Machine-learning estimates, not calculations

Calculations on In$_{4}$Te$_{3}$(010) (Pnnm) covered by BaBiO$_{3}$(010) (C2/m) with ML-estimated r²SCAN+rVV10 yield a work of separation W$_{sep}$ of 0.6 J/m2. Calculations on Ru(10-10) (P6$_{3}$/mmc) covered by NbP(103) (I4$_{1}$md) with ML-estimated r²SCAN+rVV10 yield a work of separation W$_{sep}$ of 4.3 J/m2.